A fitted model's guesses for materials that may not exist (not simulated directly):

Ba2LuCl7 (space group P21/c)
functional: ML-r²SCAN+rVV10 and HSE06
real part of the refractive index: 1.77

Ba1 O11 Zr5 (space group P2<sub>1</sub>/c)
functional: ML-r²SCAN
real part of the refractive index: 2.08

Be4Te3S (space group P-4m2)
functional: ML-r²SCAN
real part of the refractive index: 2.54

Ba3 Ca2 Ho1 O9 Ta1 (space group Cm)
functional: ML-r²SCANh, of the electrons alone, at long wavelengths
real part of the refractive index: 1.94

Cs2 F6 Na1 Tl1 (space group P4/mmm)
functional: ML-HSE06
real part of the refractive index: 1.518

Ca1 F7 K1 Zr1 (space group Cmcm)
functional: ML-HSE06
real part of the refractive index: 1.458

K2 S2 Se1 Sn1 Te1 Zn1 (space group Cm)
functional: ML-r²SCANh, of the electrons alone, at long wavelengths
real part of the refractive index: 2.18

Fe1 Rb3 S3 (space group C2/m)
functional: ML-r²SCANh, of the electrons alone, at long wavelengths
real part of the refractive index: 1.90

Al2 Ba1 O10 Si3 (space group P2<sub>1</sub>/m)
functional: ML-r²SCAN and HSE06
real part of the refractive index: 1.572

K4Mg3Ni3O8 (space group P-1)
functional: ML-r²SCAN
real part of the refractive index: 1.84

Ca3 Cs1 Ho1 S14 Sr9 (space group P2<sub>1</sub>)
functional: ML-r²SCAN and r²SCAN+rVV10
real part of the refractive index: 2.09

Se4 Si1 Sr2 (space group P2<sub>1</sub>/m)
functional: ML-HSE06, of the electrons alone, at long wavelengths
real part of the refractive index: 2.24

Ge2 Mg4 O10 Zr1 (space group P321)
functional: ML-r²SCAN
real part of the refractive index: 1.81

Be4 Li1 O7 Sb1 (space group P6<sub>3</sub>mc)
functional: ML-HSE06
real part of the refractive index: 1.77

Cr1 H1 O8 W2 (space group C2/c)
functional: ML-HSE06
real part of the refractive index: 2.23

F1 Ir1 S1 (space group P3m1)
functional: ML-r²SCAN and r²SCAN+rVV10
real part of the refractive index: 2.91